Surrogate-model predictions

| crystal | space group | system | functional | result |
|---|---|---|---|---|
| α-alumina | R-3c, rhombohedral | F–Be defect pair (FO–BeAl) | estimated HSE | pairing energy (positive means attraction) for (Be_Al-F_O)⁺¹ formed from Be_Al⁰ + F_O⁺¹ 0.49 eV |
| HfO2 | Pca21 | Mg on Hf's site next to interstitial Li | surrogate HSE | pairing energy (positive means attraction) for (Mg_Hf-Li_i)⁻¹ formed from Mg_Hf⁻² + Li_i⁺¹ 1.04 eV |
| 3C-SiC | F-43m | B on C's site next to W on C's site | ML-predicted HSE | pairing energy (positive means attraction) for (B_C-W_C)⁰ formed from B_C⁻¹ + W_C⁺¹ 0.76 eV |
| wurtzite GaN | P63mc | Al on Ga's site next to interstitial vanadium (V, which isn't a vacancy) | ML-predicted HSE | pairing energy (positive means attraction) for (Al_Ga-vanadium_i)⁺¹ formed from Al_Ga⁰ + vanadium_i⁺¹ 0.05 eV |